Values estimated by a neural network (not first-principles results)

Calculations on La₆Ce₂Er₃W₃O₂₁ [Pnma] with ML-r2SCAN+U yield a vibrational contribution to the free energy at 200 K of 38.8 meV per atom.
Calculations on SrV₂P₂ [I4/mmm] with ML-r2SCAN yield a magnetic transition temperature (MFA) of 446 K.